Estimated by a model fitted to DFT

{"compound": "Fm-3m Mg2Ge(111) on Fd-3m C(111)", "method": "ML-r2SCAN+rVV10", "work per unit area to separate the interface into two free surfaces [J m-2]": 2.16}
{"compound": "CaZn2P2(0001)/KSmS2(0001)", "method": "ML-r2SCAN+rVV10", "work per unit area to separate the interface into two free surfaces [J m-2]": 0.3}
{"compound": "R-3c Ga2O3(0001) on P42/nmc HfO2(001)", "method": "ML-r2SCAN+rVV10", "work per unit area to separate the interface into two free surfaces [J m-2]": 1.33}
{"compound": "Hf3AlN(001)/TiO2(110) [P42/mnm]", "method": "ML-r2SCAN+rVV10", "remark": "this method failed a lab check: work of separation", "work per unit area to separate the interface into two free surfaces [J m-2]": 2.5}
{"compound": "La(001) on top of PdCoO2(01−12) (delafossite structure)", "method": "ML-r2SCAN+rVV10", "remark": "this method has passed no lab check, and failed one on pairs that react", "reversible work per unit area to separate the interface into two free surfaces [J m-2]": 3.14}
{"compound": "CsPbF3(100)/MgIn2S4(100)", "method": "ML-r2SCAN+rVV10", "work per unit area to separate the interface into two free surfaces [J m-2]": 0.51}
{"compound": "P63mc CdS(0001)A on P63mc CuI(10-10)", "method": "ML-r2SCAN+rVV10", "work per unit area to separate the interface into two free surfaces [J m-2]": 0.48}
{"compound": "LiZn(111)/Ag(111)", "method": "ML-r2SCAN+rVV10", "work per unit area to separate the interface into two free surfaces [J m-2]": 1.48}
{"compound": "Pm(0001)/K2Se(111)", "method": "ML-r2SCAN+rVV10", "remark": "this method failed a lab check: work of separation", "work per unit area to separate the interface into two free surfaces [J m-2]": 0.45}
{"compound": "Fe3C(110)/BaMg2P2(10-11)", "method": "ML-r2SCAN+rVV10", "remark": "this method failed a lab check: work of separation", "work per unit area to separate the interface into two free surfaces [J m-2]": 1.41}
{"compound": "Ta5B6(111)/hexagonal NbN(10-10)", "method": "ML-r2SCAN+rVV10", "work per unit area to separate the interface into two free surfaces [J m-2]": 2.6}
{"compound": "TiRe(111)/NbB2(10-11)", "method": "ML-r2SCAN+rVV10", "work per unit area to separate the interface into two free surfaces [J m-2]": 4.15}